Machine-learning estimates, not calculations

According to surrogate HSE06, S substituting for Ge next to a vacant Si site in zinc blende Si₀.₅Ge₀.₅ (long-range-ordered alloy) has a binding energy (positive if they attract) (between neutral defects) of 2.96 eV.
At the ML-estimated HSE06 level, Al substituting for Si next to Sn substituting for Si in HfSiO₄ (I4₁/amd, #141) shows a binding energy (positive if they attract) (Al_Si(-1) + Sn_Si(-2) → Al_Si–Sn_Si(-3)) of -0.43 eV.
According to ML-HSE06, Li substituting for Sc next to Co at an interstitial site in cubic Sc₂O₃ has a binding energy (positive if they attract) (Li_Sc(-2) + Co_i(+2) → Li_Sc–Co_i(0)) of 1.97 eV.
According to estimated HSE06, Mg substituting for Zr next to a vacant Zr site in m-ZrO₂ has a binding energy (positive if they attract) (Mg_Zr(0) + v_Zr(0) → Mg_Zr–v_Zr(0)) of 1.14 eV.
According to surrogate HSE06, Y substituting for Hf next to an O self-interstitial in m-HfO₂ has a binding energy (positive if they attract) (Fermi level at mid-gap) of -0.07 eV.
At the ML-predicted HSE06 level, Mo on Si's site next to interstitial Na in diamond cubic Si (Fd-3m) shows a binding energy (positive if they attract) (between neutral defects) of 0.34 eV.
According to ML-HSE06, Al substituting for Ti next to vanadium at an interstitial site in rutile (TiO₂) has a binding energy (positive if they attract) (between neutral defects) of 3.01 eV.
According to ML-HSE06, Sb substituting for Be next to H at an interstitial site in wurtzite BeO has a binding energy (positive if they attract) (between neutral defects) of 4.51 eV.
At the surrogate HSE06 level, S substituting for O next to Sc substituting for Zr in ordered Hf₀.₅Zr₀.₅O₂ (Pc, #7) (long-range-ordered alloy) shows a binding energy (positive if they attract) (Fermi level at mid-gap) of 0.19 eV.
At the estimated HSE06 level, Ge substituting for Sn next to In substituting for Sn in rutile SnO₂ shows a binding energy (positive if they attract) (between neutral defects) of 0.4 eV.
At the estimated HSE06 level, Se substituting for N next to vanadium at an interstitial site in β-Si₃N₄ shows a binding energy (positive if they attract) (Se_N(+1) + vanadium_i(+2) → Se_N–vanadium_i(+3)) of -1.23 eV.
According to surrogate HSE06, P substituting for Te next to Be at an interstitial site in zinc blende CdTe (F-43m, #216) has a binding energy (positive if they attract) (Fermi level at the conduction band's bottom) of 1.16 eV.
At the ML-predicted HSE06 level, Ba on Ge's site next to interstitial Co in diamond-cubic Ge (Fd-3m) shows a binding energy (positive if they attract) (Ba_Ge(0) + Co_i(+1) → Ba_Ge–Co_i(+1)) of 0.69 eV.
At the ML-estimated HSE06 level, O substituting for As next to Cu at an interstitial site in zinc blende GaAs (F-43m, #216) shows a binding energy (positive if they attract) (Fermi level at the valence band's top) of -0.02 eV.
At the ML-HSE06 level, S substituting for N next to Sn substituting for Si in sinoite (Si₂N₂O) shows a binding energy (positive if they attract) (S_N(+1) + Sn_Si(0) → S_N–Sn_Si(+1)) of 0.14 eV.
At the estimated HSE06 level, La substituting for Sn next to Na substituting for Sn in alpha-SnO (P4/nmm, #129) shows a binding energy (positive if they attract) (between neutral defects) of 0.94 eV.
At the ML-predicted HSE06 level, Ag substituting for In next to C substituting for O in c-In₂O₃ shows a binding energy (positive if they attract) (Fermi level at the conduction band's bottom) of 3.07 eV.
At the ML-estimated HSE06 level, Nb substituting for Zr next to Y substituting for Si in ZrSiO₄ (I4₁/amd, #141) shows a binding energy (positive if they attract) (Fermi level at the valence band's top) of 0.02 eV.
According to ML-HSE06, Mg substituting for Si next to vanadium at an interstitial site in alpha-quartz SiO₂ (P3₂21, #154) has a binding energy (positive if they attract) (Mg_Si(-2) + vanadium_i(+2) → Mg_Si–vanadium_i(0)) of 3.85 eV.
According to surrogate HSE06, Ti substituting for Ga next to Fe at an interstitial site in β-Ga₂O₃ has a binding energy (positive if they attract) (Ti_Ga(+1) + Fe_i(+2) → Ti_Ga–Fe_i(+3)) of -0.8 eV.
According to ML-predicted HSE06, C on O's site next to interstitial Li in MgO (Fm-3m) has a binding energy (positive if they attract) (C_O(-2) + Li_i(+1) → C_O–Li_i(-1)) of 1.6 eV.
According to surrogate HSE06, O substituting for C next to Sc substituting for C in 4H-SiC has a binding energy (positive if they attract) (Fermi level at the conduction band's bottom) of 1.46 eV.
At the ML-HSE06 level, F at an interstitial site next to O at an interstitial site in B3 AlAs shows a binding energy (positive if they attract) (between neutral defects) of 0.47 eV.
At the estimated HSE06 level, Sn substituting for B next to Na at an interstitial site in h-BN shows a binding energy (positive if they attract) (Sn_B(-1) + Na_i(-1) → Sn_B–Na_i(-2)) of 1.59 eV.